| Compound | Symmetry | Theory | Result |
|---|---|---|---|
| La2Co4Al3 | Cmce | ML-r2SCAN | CIELAB lightness L* 79.0 |
| Ca2TlAg2 | C2/m | ML-r2SCAN | reflectance (λ = 650 nm) 65.3 % |
| Sc4Ni2AlCu4 | P4mm | ML-r2SCAN | product of resistivity and mean free path 14.0 ×10⁻¹⁶ Ω m² |
| RaGeB2Se6 | P1 | ML-r2SCAN | maximum longitudinal piezoelectric strain coefficient 15.2 pC/N |